{"compound": "GaP0.5625As0.4375/AlP0.1875As0.8125 heterojunction, pseudomorphic on GaAs(001)", "method": "ML-HSE06+SOC", "remark": "this method failed a lab check", "hole barrier from the first layer into the second [eV]": 0.50}